# Estimates from a network trained on simulations for materials that may not exist (not simulated directly)

Q: What does ML-r2SCAN meta-GGA give for Y2ThGe3Sb2O13 (P312)?
A: The shear modulus of elasticity is 40 GPa.